{"compound": "KTaO3/La0.5Y0.5ScO3 heterojunction on AgNbO3(001)", "method": "an ML model of a dielectric-dependent hybrid + SOC", "remark": "this method failed a lab check", "ΔEc (La0.5Y0.5ScO3 relative to KTaO3) [eV]": 2.76}
{"compound": "CaZrO3/CaHfO3 on SrTiO3(001)", "method": "an ML model of a dielectric-dependent hybrid + SOC", "remark": "this method failed a lab check", "ΔEc (CaHfO3 relative to CaZrO3) [eV]": 0.56}
{"compound": "Sr0.5Pb0.5Hf0.25Ge0.75O3/YAl0.75In0.25O3 heterojunction on Sr0.5Pb0.5Hf0.25Ge0.75O3(001)", "method": "an ML model of a dielectric-dependent hybrid + SOC", "remark": "this method failed a lab check", "ΔEc (YAl0.75In0.25O3 relative to Sr0.5Pb0.5Hf0.25Ge0.75O3) [eV]": 2.49}
{"compound": "β-(In0.25Ga0.75)2O3/β-Al0.25In0.25Ga1.5O3 heterojunction on β-In0.25Ga1.75O3(−201)", "method": "an ML model of a dielectric-dependent hybrid + SOC", "remark": "this method failed a lab check", "ΔEc (β-Al0.25In0.25Ga1.5O3 relative to β-In0.5Ga1.5O3) [eV]": 0.21}
{"compound": "PbTiO3/Ca0.5Pb0.5SnO3 heterojunction on SrTiO3(001)", "method": "an ML model of a dielectric-dependent hybrid + SOC", "remark": "this method failed a lab check", "ΔEc (Ca0.5Pb0.5SnO3 relative to PbTiO3) [eV]": 0.85}
{"compound": "BaZrO3/Ba0.5Pb0.5Sn0.5Ti0.5O3 heterojunction on BaSnO3(001)", "method": "an ML model of a dielectric-dependent hybrid + SOC", "remark": "this method failed a lab check", "ΔEc (Ba0.5Pb0.5Sn0.5Ti0.5O3 relative to BaZrO3) [eV]": -0.70}
{"compound": "LaScO3/YSc0.5In0.5O3 heterojunction on KNbO3(001)", "method": "an ML model of a dielectric-dependent hybrid + SOC", "remark": "this method failed a lab check", "ΔEc (YSc0.5In0.5O3 relative to LaScO3) [eV]": 0.14}
{"compound": "KTa0.5Sb0.5O3/SrTiO3 heterojunction on SrTiO3(001)", "method": "an ML model of a dielectric-dependent hybrid + SOC", "remark": "this method failed a lab check", "ΔEc (SrTiO3 relative to KTa0.5Sb0.5O3) [eV]": -1.13}
{"compound": "Ca0.5Pb0.5ZrO3/LaAl0.25Y0.75O3 heterojunction on KTaO3(001)", "method": "an ML model of a dielectric-dependent hybrid + SOC", "remark": "this method failed a lab check", "ΔEc (LaAl0.25Y0.75O3 relative to Ca0.5Pb0.5ZrO3) [eV]": 1.39}
{"compound": "AgTaO3/Ba0.5Pb0.5Hf0.75Ti0.25O3 heterojunction on PrScO3(001)", "method": "an ML model of a dielectric-dependent hybrid + SOC", "remark": "this method failed a lab check", "ΔEc (Ba0.5Pb0.5Hf0.75Ti0.25O3 relative to AgTaO3) [eV]": 0.45}
{"compound": "β-AlGaO3/β-Al0.75In0.5Ga0.75O3 heterojunction on β-Al1.5In0.5O3(010)", "method": "an ML model of a dielectric-dependent hybrid + SOC", "remark": "this method failed a lab check", "ΔEc (β-Al0.75In0.5Ga0.75O3 relative to β-AlGaO3) [eV]": -1.16}
{"compound": "NaTaO3/KTaO3 heterojunction on Ba0.5Sr0.5TiO3(001)", "method": "an ML model of a dielectric-dependent hybrid + SOC", "remark": "this method failed a lab check", "ΔEc (KTaO3 relative to NaTaO3) [eV]": -0.39}
{"compound": "AgNbO3/PbHfO3 heterojunction on NaTaO3(001)", "method": "an ML model of a dielectric-dependent hybrid + SOC", "remark": "this method failed a lab check", "ΔEc (PbHfO3 relative to AgNbO3) [eV]": 0.86}
{"compound": "SrTiO3/AgSbO3 on KTaO3(001)", "method": "an ML model of a dielectric-dependent hybrid + SOC", "remark": "this method failed a lab check", "ΔEc (AgSbO3 relative to SrTiO3) [eV]": -2.09}
{"compound": "K0.5Na0.5TaO3/SrGeO3 heterojunction on SrTiO3(001)", "method": "an ML model of a dielectric-dependent hybrid + SOC", "remark": "this method failed a lab check", "ΔEc (SrGeO3 relative to K0.5Na0.5TaO3) [eV]": -1.52}
{"compound": "SrSnO3/Sr0.5Pb0.5SnO3 heterojunction on SrHfO3(001)", "method": "an ML model of a dielectric-dependent hybrid + SOC", "remark": "this method failed a lab check", "ΔEc (Sr0.5Pb0.5SnO3 relative to SrSnO3) [eV]": 0.13}
{"compound": "Ca0.5Pb0.5TiO3/KTa0.5Nb0.5O3 heterojunction on SrZrO3(001)", "method": "an ML model of a dielectric-dependent hybrid + SOC", "remark": "this method failed a lab check", "ΔEc (KTa0.5Nb0.5O3 relative to Ca0.5Pb0.5TiO3) [eV]": -0.16}
{"compound": "SrGeO3/SrZrO3 heterojunction on YLuO3(001)", "method": "an ML model of a dielectric-dependent hybrid + SOC", "remark": "this method failed a lab check", "ΔEc (SrZrO3 relative to SrGeO3) [eV]": 3.22}
{"compound": "CaSnO3/NaSbO3 heterojunction on SrTiO3(001)", "method": "an ML model of a dielectric-dependent hybrid + SOC", "remark": "this method failed a lab check", "ΔEc (NaSbO3 relative to CaSnO3) [eV]": -1.99}
{"compound": "Ca0.5Pb0.5Zr0.75Sn0.25O3/SrZrO3 on SrTiO3(001)", "method": "an ML model of a dielectric-dependent hybrid + SOC", "remark": "this method failed a lab check", "ΔEc (SrZrO3 relative to Ca0.5Pb0.5Zr0.75Sn0.25O3) [eV]": 0.00}
{"compound": "PbHfO3/Ba0.5Ca0.5SnO3 heterojunction on SrHf0.5Ti0.5O3(001)", "method": "an ML model of a dielectric-dependent hybrid + SOC", "remark": "this method failed a lab check", "ΔEc (Ba0.5Ca0.5SnO3 relative to PbHfO3) [eV]": -0.75}
{"compound": "Ca0.5Pb0.5Hf0.5Ti0.5O3/SrTiO3 on AgSbO3(001)", "method": "an ML model of a dielectric-dependent hybrid + SOC", "remark": "this method failed a lab check", "ΔEc (SrTiO3 relative to Ca0.5Pb0.5Hf0.5Ti0.5O3) [eV]": -0.78}
{"compound": "β-AlIn0.5Ga0.5O3/β-Al1.5In0.25Ga0.25O3 on β-Ga2O3(−201)", "method": "an ML model of a dielectric-dependent hybrid + SOC", "remark": "this method failed a lab check", "ΔEc (β-Al1.5In0.25Ga0.25O3 relative to β-AlIn0.5Ga0.5O3) [eV]": 0.71}
{"compound": "β-(In0.125Ga0.875)2O3/β-Al1.25In0.5Ga0.25O3 heterojunction on β-Al0.25Ga1.75O3(010)", "method": "an ML model of a dielectric-dependent hybrid + SOC", "remark": "this method failed a lab check", "ΔEc (β-Al1.25In0.5Ga0.25O3 relative to β-In0.25Ga1.75O3) [eV]": 0.63}
{"compound": "PbHf0.25Ti0.75O3/Ba0.5Pb0.5Zr0.75Ti0.25O3 heterojunction on CaZr0.75Ti0.25O3(001)", "method": "an ML model of a dielectric-dependent hybrid + SOC", "remark": "this method failed a lab check", "ΔEc (Ba0.5Pb0.5Zr0.75Ti0.25O3 relative to PbHf0.25Ti0.75O3) [eV]": 0.73}
{"compound": "Ba0.5Ca0.5HfO3/Sr0.5Pb0.5HfO3 heterojunction on SrZrO3(001)", "method": "an ML model of a dielectric-dependent hybrid + SOC", "remark": "this method failed a lab check", "ΔEc (Sr0.5Pb0.5HfO3 relative to Ba0.5Ca0.5HfO3) [eV]": -0.62}
{"compound": "KNbO3/Sr0.5Pb0.5ZrO3 heterojunction on PrScO3(001)", "method": "an ML model of a dielectric-dependent hybrid + SOC", "remark": "this method failed a lab check", "ΔEc (Sr0.5Pb0.5ZrO3 relative to KNbO3) [eV]": 2.12}
{"compound": "β-Al0.25Ga1.75O3/β-Al1.25In0.25Ga0.5O3 on β-Al0.25In0.25Ga1.5O3(010)", "method": "an ML model of a dielectric-dependent hybrid + SOC", "remark": "this method failed a lab check", "ΔEc (β-Al1.25In0.25Ga0.5O3 relative to β-Al0.25Ga1.75O3) [eV]": 0.51}
{"compound": "KTa0.5Nb0.5O3/BiSc0.5Lu0.5O3 heterojunction on PbZrO3(001)", "method": "an ML model of a dielectric-dependent hybrid + SOC", "remark": "this method failed a lab check", "ΔEc (BiSc0.5Lu0.5O3 relative to KTa0.5Nb0.5O3) [eV]": 0.97}
{"compound": "β-(Al0.625Ga0.375)2O3/β-(Al0.75Ga0.25)2O3 heterojunction on β-In0.5Ga1.5O3(010)", "method": "an ML model of a dielectric-dependent hybrid + SOC", "remark": "this method failed a lab check", "ΔEc (β-Al1.5Ga0.5O3 relative to β-Al1.25Ga0.75O3) [eV]": 0.17}
{"compound": "β-AlIn0.25Ga0.75O3/β-AlIn0.5Ga0.5O3 heterojunction on β-Al1.25In0.25Ga0.5O3(001)", "method": "an ML model of a dielectric-dependent hybrid + SOC", "remark": "this method failed a lab check", "ΔEc (β-AlIn0.5Ga0.5O3 relative to β-AlIn0.25Ga0.75O3) [eV]": -0.44}
{"compound": "β-Ga2O3/β-AlGaO3 heterojunction on β-Al1.25In0.5Ga0.25O3(−201)", "method": "an ML model of a dielectric-dependent hybrid + SOC", "remark": "this method failed a lab check", "ΔEc (β-AlGaO3 relative to β-Ga2O3) [eV]": 0.82}